Estimates, from a fitted model

# ML-estimated polycrystalline bulk modulus [GPa]; ML-estimated average volume per atom [Å³]
Co3Hf: 179, 12.90
AgTe2: 47.1, 27.2
Mn3S16Sb4Sc6Se2: 54, 21.8
La2CoIr0.6Ti0.4O6: 158, 12.31
GaSbSn: 54, 29.4
Ge2OS: 32.5, 18.98
Br3LiMg: 24.2, 24.3
Ag2PrSb2: 64, 24.6
O4Zn2Zr: 160, 11.71
N0.9O0.1Sr2: 34.4, 29.7
As3Rb: 13.1, 32.9
Cr0.5Ru0.5Si2: 181, 12.90
CaIrSe3: 74, 21.4
AsNi3: 177, 11.69
Pr0.8In1.2O3: 155, 14.08
DySbIr: 132, 21.1
Er2Ti2Se7 (space group Fd-3m): 69, 22.8
CaCo2F7K: 66, 13.59
SmYO3: 150, 14.46
VSbRu0.4Rh0.6: 139, 17.60
CoS4Yb2 (space group Fd-3m): 74, 21.4
KBr0.98I0.02: 15.0, 36.3
K0.98Rb0.02F: 31.5, 19.34
H9ReSr: 26.5, 9.66